Approximate values from a learned model for possibly hypothetical materials.

## NbCr2 on AlGaSb2(001)
ML-r²SCAN results
interface energy: 0.77 J/m²

## SnP3 on 3C-SiC(100)
ML-r²SCAN results
interface energy: 1.41 J/m²

## ZrH on GaN(000-1)
ML-r²SCAN results
interface energy: -1.57 J/m²

## Hf on ZnSe(001)
ML-r²SCAN results
interface energy: -0.34 J/m²

## YGa on CdTe(001)
ML-r²SCAN results
interface energy: -0.64 J/m²

## Ho on ZnO(10-10)
ML-r²SCAN results
interface energy: -7.10 J/m²

## Y2C on GaN(000-1)
ML-r²SCAN results
interface energy: -1.21 J/m²

## Er on β-Ga2O3(100)
ML-r²SCAN results
interface energy: -6.94 J/m²

## VPd3 on GaAs(100)
ML-r²SCAN results
interface energy: 0.32 J/m²

## AuCu on Si(111)
ML-r²SCAN results
interface energy: 0.56 J/m²

## Zr3Si2 on GaSb(110)
ML-r²SCAN results
interface energy: 0.69 J/m²

## TiCu2Al on F-terminated diamond(110)
ML-r²SCAN results
interface energy: -3.53 J/m²

## ScNi2 on InP(110)
ML-r²SCAN results
interface energy: -0.20 J/m²

## ScIr2 on BAs(001)
ML-r²SCAN results
interface energy: 0.68 J/m²

## AuCu3 on β-Ga2O3(-201)
ML-r²SCAN results
interface energy: 1.54 J/m²

## YPb3 on Si(100), with In segregation
ML-r²SCAN results
interface energy: 0.51 J/m²

## MoPt2Si3 on 4H-SiC(000-1)
ML-r²SCAN results
interface energy: 1.36 J/m²

## BaGe6 on ZnS(001)
ML-r²SCAN results
interface energy: -0.63 J/m²

## HfGa3 on H-terminated diamond(111)
ML-r²SCAN results
interface energy: 0.27 J/m²

## TiCu on β-Ga2O3(100)
ML-r²SCAN results
interface energy: -3.02 J/m²

## MoIr on AlGaAs2(110)
ML-r²SCAN results
interface energy: 1.19 J/m²

## Ti5Si3 on Ga2AsP(110)
ML-r²SCAN results
interface energy: 0.58 J/m²

## HfRh3 on Cd2SeTe(110)
ML-r²SCAN results
interface energy: 0.77 J/m²

## Nb3Sb on GaN(0001)
ML-r²SCAN results
interface energy: 0.82 J/m²

## AuCu on β-Ga2O3(100)
ML-r²SCAN results
interface energy: 1.51 J/m²

## Y2Au on GaSb(110)
ML-r²SCAN results
interface energy: -0.93 J/m²

## Ni2In3 on Si(100)
ML-r²SCAN results
interface energy: 0.75 J/m²

## ZrGe on GaN(0001)
ML-r²SCAN results
interface energy: 0.85 J/m²

## TiAl on AlGaSb2(110)
ML-r²SCAN results
interface energy: 0.84 J/m²

## Mo5Si3 on SiGe(110)
ML-r²SCAN results
interface energy: 1.49 J/m²

## MoP on 4H-SiC(0001)
ML-r²SCAN results
interface energy: 1.73 J/m²

## ZrPt3 on c-BN(001)
ML-r²SCAN results
interface energy: 4.10 J/m²